# Properties predicted by machine learning for real and hypothetical materials (not first-principles results)

ML-r2SCAN+rVV10 predicts that a dilute Fe solute in Bi (R-3m) has a ΔH_sol (elemental solute reference) of 2.13 eV. ML-r2SCAN+rVV10 predicts that Vac_Ag^{0} in Ag2AlBSe4 (I-4) (Ag-rich growth conditions) has a defect formation enthalpy ΔHf of 0.46 eV.